At the ML-r2SCAN level, the (10-12) surface of CaRhSbO6 (P-31c) shows a work function Φ of 6.05 eV. According to ML-r2SCAN+U, As6MnO24Zr4 (#148) has a B0 of 72 GPa. At the ML-r2SCAN level, a neutral O vacancy in Bi16O48Sc15Ta (#146) (O-rich) shows a ΔEf of 4.11 eV. According to ML-r2SCAN+rVV10 with HSE06 band edges, the cubic BaO (100)/tetragonal MnF2 (100) heterojunction, lattice match 2 has a VBO (BaO − MnF2) of 2.47 eV.